Approximate values: calculated results with some random noise added.

Evaluating the segregation energy from bulk Ge for the Si0.5Ge0.5/Ge(001) heterojunction with an interfacial Ge or Si atom replaced by P (1.55 × 10¹⁴ atoms per square centimeter) (remark: the alloy is an ordered stand-in) with approximate r²SCAN gives -0.23 eV.
Using approximate HSE06 + SOC, we find that the valence band offset (In0.375Al0.625As0.4375Sb0.5625 relative to GaAs0.375Sb0.625) for In0.375Al0.625As0.4375Sb0.5625/GaAs0.375Sb0.625 on GaP0.25Sb0.75(001) is -0.3 eV.
Question: For S substituting for Ge or Si at the interface of Ge grown on Si0.25Ge0.75(001) (1.59 × 10¹⁴ atoms per square centimeter) (remark: the alloy is an ordered stand-in), what is the E(interstitial in Si0.25Ge0.75 bulk) − E(main interface site) in approximate r²SCAN? Answer: -0.06 eV.
In the approximate r2SCAN+rVV10 with HSE06 band edges description of Gd3NbO7(010) (Cmcm) grown on Gd2Ti2O7(100) (Fd-3m) (remark: 4f levels left out), the valence band offset (Gd3NbO7 relative to Gd2Ti2O7) is about 0.5 eV.
With approximate HSE06 + SOC, the valence band offset (Cd0.6875Mg0.3125Se relative to CdS0.1875Se0.8125) for the Cd0.6875Mg0.3125Se/CdS0.1875Se0.8125 heterojunction on a (001) ZnTe substrate is 0.09 eV.
Approximate HSE puts the segregation energy from bulk Si for an interfacial Tl_Ge or Tl_Si defect in the Ge/Si(111) heterostructure (1.95 × 10¹⁴ atoms per square centimeter) at -0.38 eV.
Approximate HSE puts the site energy when replacing gallium in the second atomic layer of Al0.25Ga0.75As, with the main interface site taken as zero for the Ge-on-Al or Ge-on-Ga substitutional defect at the interface of Al0.25Ga0.75As on (001) GaAs (1.56 × 10¹⁴ atoms per square centimeter) at about 0.0 eV.
For a system consisting of tungsten substituting for zirconium (W_Zr) in monoclinic ZrO2, the approximate PBE0 (+/0) donor level above the valence band is 4.38 eV.
What does approximate HSE give for the energy barrier for three-dimensional migration of diffusion of zinc-site nickel via zinc vacancies in cubic ZnS (#216, zinc-blende, q = -2, unpaired electrons: 2)? 0.93 eV.
For the hole Schottky barrier of the WB/SiGe(100) interface (remark: this method failed its lab check), approximate r2SCAN with HSE06 band edges yields 0.28 eV.
The table lists the approximate HSE energy barrier for three-dimensional migration for platinum diffusing interstitially in cubic In2O3 (#206, bixbyite, q = +2) (remark: r2SCAN's barrier changed by +0.32 eV from the smaller supercell to the larger, so it may not be converged in the cell's size) as about 1.3 eV.
In the case of substitutional Al on Si site 1 (1 Ge and 3 Si neighbors) in layer 5 of the a-Ti0.33(Si,Ge)0.67/Si0.5Ge0.5 interface (sample 4), the electron SBH shift from approximate HSE06 + SOC is 0.98 eV.
Evaluating the migration barrier Em in the [0 1 0] direction for antimony diffusing interstitially in monoclinic ZnGaInO4 (#10, ordered crystalline, q = +3) (remark: In r2SCAN a form with the displaced host atom further from the guest, or the host further rearranged, lies up to 0.3 eV below the lowest compact form) with approximate r²SCAN gives 1.53 eV.
The approximate HSE prediction for the Eb (energy cost of separating the pair) for EF = Ev + Eg/2 of the complex formed by a vacancy on the oxygen sublattice and the hydrogen interstitial (V_O–H_i) in theta-Al2O3 (remark: the atom fills the vacancy) is about 1.79 eV.
Using approximate r²SCAN, we find that the migration barrier Em in the [0 1 0] direction for diffusion of gallium-site magnesium via gallium vacancies in monoclinic Ga2O3 (#12, β-phase, q = -4) (remark: The guest and the vacancy have formal charges of one sign, so they may repel, and be kept together only by the definition) is about 1.9 eV.
In the case of N migration by the interstitial mechanism in HfZrO4 (Pc, ordered ferroelectric, charge -3), the upper limit of the migration energy for three-dimensional diffusion from approximate r²SCAN is about 1.79 eV.
Going by approximate r2SCAN+rVV10 with HSE06 band edges, the valence band offset (BAs relative to Ge) for F-43m BAs(111)B on Fd-3m Ge(111) should be about -0.37 eV.
For Y on Al's site in α-Al2O3 (R-3c) (remark: at or just beyond a band edge in HSE06), approximate r²SCAN gives the (0/-) acceptor level above the valence band as about 7.13 eV.
